# ML estimates for real and hypothetical materials (not calculations)

Calculations on Al diffusing interstitially in ZrAgAl2 in P4/mmm (path: the easiest) with ML-r2SCAN on a learned potential's paths yield a migration energy barrier of 0.50 eV.